Machine-learning estimates, not calculations

ML-predicted HSE06 gives substitutional Hf on the Ge site complexed with an interstitial C atom in alpha-quartz germanium dioxide an E_bind (EF = Ev + Eg/2, energy released on pairing) of 0.51 eV.

estimated HSE06 predicts that substitutional Fe on the Al site complexed with an interstitial H atom in α-alumina (R-3c) (remark: shallow levels aren't counted) has a (0/-2) thermodynamic transition level above the valence band edge of 5.92 eV.